tetragonal GaBi [P4/nmm], single Bi ↔ Ga site swap, charge: 0 by ML-r²SCAN+rVV10 → antisite pair formation energy (nearby sites) 1.03 eV
AlMn in contact with amorphous Al₂O₃ by ML-DFT (r2SCAN) (remark: a learned potential made the glass; this method failed a lab check) → Φm,eff 3.71 eV
monoclinic KCu₃Te₂ [C2/m], H interstitial defect by ML-hybrid DFT (HSE06) (remark: further charges may be stable) → acceptor ionization energy (0/-) 0.29 eV
tetragonal BaLaGe [P4/nmm], (001) surface by ML-DFT (r2SCAN) → WF 2.02 eV
AuCu₃/β-Ga₂O₃(100) interface by ML-DFT (r2SCAN) → interfacial energy per unit area (γ_int) 1.61 J m-2
SrLaYO4 [Pnma], Sr vacancy, in the growth that favours it most by ML-r²SCAN with HSE06 band edges (remark: further charges may be stable) → E_form (EF at midgap) 0.25 eV
amorphous Ga25B24Te41Se10 by ML-DFT (r2SCAN) (remark: a learned potential made the glass) → static relative permittivity 13.7
monolayer WSSe (Se side down) on Au(111) by ML-r²SCAN+rVV10 → ideal work of separation (unrelaxed) 0.60 J m-2